Surrogate-model predictions

| Crystal | Symmetry | System | Theory | Remark | Result |
|---|---|---|---|---|---|
| monoclinic ZrO2 | P21/c | Sn_Zr substitution beside Li at a Zr site | surrogate HSE06 | - | fixed-charge binding energy (q = -3) 0.19 eV |
| 4H-SiC | P63mc | Cl at an interstitial site directly beside C at a site normally held by Si | surrogate HSE06 | - | binding energy (positive if they attract) (Fermi level at mid-gap) 1.52 eV |
| α-Al2O3 | - | Nb_Al + V_Al complex in charge state -1 | surrogate HSE06 | - | migration barrier 2.74 eV |
| HfO2 | - | interstitial As atom, q = +5, monoclinic | surrogate r2SCAN | - | migration barrier 2.86 eV |
| wurtzite GaN | P63mc | one Ba atom in place of a host Ga atom directly beside a single O interstitial | estimated HSE06 | - | binding energy (positive if they attract) (Fermi level at the conduction band's bottom) -0.11 eV |
| wurtzite AlN | P63mc | Ca_Al-W_Al complex | ML-estimated HSE06 | shallow levels aren't counted | E(+2/+1) − E_VBM 2.12 eV |
| diamond cubic Si | Fd-3m | first-neighbour pair formed by F substituting for Si and a single Sn atom replacing Si | ML-HSE06 | shallow levels aren't counted | (+1/0) level measured from the valence band maximum 0.73 eV |
| bixbyite In2O3 | Ia-3 | N on O's site next to interstitial vanadium (V, which isn't a vacancy) | ML-hybrid DFT (HSE06) | - | complex binding energy (neutral pair from neutral constituents, positive = bound) 1.84 eV |
| α-quartz SiO2 | - | 1NN complex of Al at a site normally held by Si with a single O interstitial | estimated HSE06 | - | energy released by the reaction Al_Si(+1) + O_i(+1) → Al_Si–O_i(+2) 1.77 eV |
| HfZrO4 | Pc | Mg_Zr-Cu_i pair, an ordered alloy | ML-HSE06 | - | pair binding energy (Mg_Zr(-1) + Cu_i(+2) → Mg_Zr–Cu_i(+1)) 1.41 eV |